Estimates for ideal, clean interfaces

Within surrogate r²SCAN+rVV10, P4/nmm LaCuOS(102) on F-43m AlAs(110) is found to have an ideal work of separation (W_sep) of 1.1 J/m2. Within surrogate r²SCAN+rVV10, Pb(111) bonded to N-terminated TaN(11−21) (ε-TaN type) (remark: this method has passed no lab check, and failed one on pairs that react) is found to have a separation work of 1.27 J/m2. Within surrogate r²SCAN+rVV10, PtCoO2(01-12) deposited on TmAu(110) is found to have an ideal work of separation (W_sep) of 3.32 J/m2. Within surrogate r²SCAN+rVV10, Im-3m Na(100) on P63/mmc AgAlO2(10-10) (remark: this method failed a lab check: work of separation) is found to have an ideal work of separation (W_sep) of 1.07 J/m2. P-3m1 Ta2C(0001) on Pmmn RuB2(110) was studied in surrogate r²SCAN+rVV10, where its ideal work of separation (W_sep) equals 5.77 J/m2. I4/mmm Ca4Bi2O(001) on Fm-3m RbBr(110) was studied in surrogate r²SCAN+rVV10, where its ideal work of separation (W_sep) equals 0.35 J/m2. Within surrogate r²SCAN+rVV10, Ru(0001) on BN(0001) (layered boron nitride structure) (remark: this method failed its lab check) is found to have a separation work of 0.55 J/m2. Gd2Ti2O7(100) deposited on Ba3SiO5(001) was studied in surrogate r²SCAN+rVV10, where its ideal work of separation (W_sep) equals 1.56 J/m2. Within surrogate r²SCAN+rVV10, LiGa(110) deposited on Pd2Si(11-21) is found to have an ideal work of separation (W_sep) of 2.13 J/m2. Within surrogate r²SCAN+rVV10, Fm-3m Ir(100) on P42/mnm FeGa3(001) (remark: this method failed a lab check: work of separation) is found to have an ideal work of separation (W_sep) of 4.51 J/m2. Fm-3m Pb(110) on P42/nmc HfO2(100) was studied in surrogate r²SCAN+rVV10 (remark: this method failed a lab check: work of separation), where its ideal work of separation (W_sep) equals 0.7 J/m2. NbAu2(10-10) deposited on NiSb2(010) was studied in surrogate r²SCAN+rVV10, where its ideal work of separation (W_sep) equals 2.82 J/m2. Within surrogate r²SCAN+rVV10, Fm-3m Pt(110) on I41/a CaWO4(001) (remark: this method failed a lab check: work of separation) is found to have an ideal work of separation (W_sep) of 0.98 J/m2. Within surrogate r²SCAN+rVV10, TaO2(100) deposited on cubic CdSe(111)A (remark: this method failed a lab check: work of separation) is found to have an ideal work of separation (W_sep) of 1.07 J/m2. Within surrogate r²SCAN+rVV10, Mo3Te4(10-11) deposited on PtS(001) (remark: this method failed a lab check: work of separation) is found to have an ideal work of separation (W_sep) of 0.69 J/m2. Within surrogate r²SCAN+rVV10, NbSe2(0001) deposited on Na3Sb(0001) (remark: this method failed a lab check: work of separation) is found to have an ideal work of separation (W_sep) of 0.76 J/m2. Within surrogate r²SCAN+rVV10, WC(10-11) deposited on CoF2(100) (remark: this method failed a lab check: work of separation) is found to have an ideal work of separation (W_sep) of 1.96 J/m2. Ca2PI(10-14) deposited on HfPdSn(100) was studied in surrogate r²SCAN+rVV10, where its ideal work of separation (W_sep) equals 1.69 J/m2. InTe(110) deposited on β-Co(111) was studied in surrogate r²SCAN+rVV10, where its ideal work of separation (W_sep) equals 1.91 J/m2. Within surrogate r²SCAN+rVV10, MoP(10-10) deposited on Nb(100) is found to have an ideal work of separation (W_sep) of 4.72 J/m2. TaB(111) deposited on Ti3B4(001) was studied in surrogate r²SCAN+rVV10, where its ideal work of separation (W_sep) equals 3.68 J/m2. Fd-3m HfMo2(111) on P63mc CdBr2(0001) was studied in surrogate r²SCAN+rVV10 (remark: this method failed a lab check: work of separation), where its ideal work of separation (W_sep) equals 0.77 J/m2. Within surrogate r²SCAN+rVV10, BaH2(100) deposited on PdP2O6(210) is found to have an ideal work of separation (W_sep) of 2.58 J/m2. Within surrogate r²SCAN+rVV10, CoSi(100) deposited on CuAlS2(110) (remark: this method failed a lab check: work of separation) is found to have an ideal work of separation (W_sep) of 1.2 J/m2.